Estimates, from a fitted model

Each compound, then its ML-estimated fundamental gap [eV]
Be4Sb3 = 0.66
K2Re2S5 = 1.35
SnPtSe = 0.54
K2MnO11Se3 = 3.35
K2BaNb2Se11 = 1.54
BaEr3Ge2HO9 = 4.81
Rb2MgTlF7 = 5.33
Pr2Se0.3S0.7O2 = 3.66
GeBr2O7 = 5.01
aluminum monosulfide = 2.64
PrFeS3 = 0.69
GdCl1.8Br1.2 (P-3c1) = 4.97
Rb3In3Si7Se20 = 2.37
CaRbBr3 = 6.45
V4O6.65S0.35 = 0.37
ScP4 = 0.48